Rough figures, taken from calculations and perturbed at random

Within approximate HSE06, Cl_O–La_Zr in baddeleyite (ZrO2) is found to have a binding energy (positive if they attract) (Cl_O(0) + La_Zr(-1) → Cl_O–La_Zr(-1)) of 0.82 eV. C_i–H_i in Si was studied in approximate HSE06, where its transition level above valence band (0/-1) equals 1.34 eV. Ca on Al's site next to Si on Al's site in wurtzite AlN in P63mc was studied in approximate HSE06, where its transition level above valence band (+2/+1) equals -0.18 eV. Within approximate HSE06, N_O–Si_Hf in HfO2 in Pca21 is found to have a binding energy (positive if they attract) (between neutral defects) of 0.37 eV. Within approximate HSE06, F_C–N_C in 4H-SiC (remark: F_C–N_C(+4) may not be converged) is found to have a transition level above valence band (+4/+2) of 0.96 eV. Within approximate HSE06, Ta_Hf–H_i in HfZrO4 in Pc (alloy in an ordered configuration) (remark: some electrons of Ta_Hf–H_i(-3) may be the host's own) is found to have a transition level above valence band (-2/-3) of 5.01 eV.